Learned estimates of DFT results for real and hypothetical materials (not first-principles results)

Compound & Functional & Remark & Separation energy per unit area [J m-2] \\
\hline
double-layer SnPHO3 & ML-r2SCAN+rVV10 & this method failed a lab check & 0.320 \\